CoGa16Ta12W3 [Pmn21, No. 31] / ML-r2SCAN / real dielectric function ε_1(633 nm) 3.7
CoMgPtSc [F-43m, No. 216] / ML-r2SCAN / real dielectric function ε_1(633 nm) -6.7
Pt2PdFe [Cmmm] / ML-r2SCAN / real dielectric function ε_1(633 nm) -13.0
Al6Ca5Ga6Y5 [Amm2, No. 38] / ML-r2SCAN / real dielectric function ε_1(633 nm) -2.4
Ir6Mg5Ni4Sn5 [I-42m, No. 121] / ML-r2SCAN / real dielectric function ε_1(633 nm) -3.9
DyAu2Al2 [P4/nmm] / ML-r2SCAN / real dielectric function ε_1(633 nm) -5.8
Co3Cu3Te8 [R-3m, No. 166] / ML-r2SCAN / real dielectric function ε_1(633 nm) 1.6
Hf2Ni3FeIn2 [Fmmm] / ML-r2SCAN / real dielectric function ε_1(633 nm) 2.2
Ir6TiW [P4/mmm, No. 123] / ML-r2SCAN / real dielectric function ε_1(633 nm) 15.5
ordered Ag3Zn0.5Mg0.5 [P4/mmm, No. 123] / ML-r2SCAN / real dielectric function ε_1(633 nm) -17.1
Ti3In [Pm-3n] / ML-r2SCAN / real dielectric function ε_1(633 nm) -5.1
Ca2AuZn3Al4 [P-4m2] / ML-r2SCAN / real dielectric function ε_1(633 nm) -2.1